Rough figures, taken from calculations and perturbed at random

According to approximate hybrid DFT (HSE06), the Al$_\text{Si}$–B$_\text{Si}$ pair in diamond cubic silicon (remark: Al_Si–B_Si(0) may not be converged) has a transition level above valence band (0/-1) of 0.47 eV.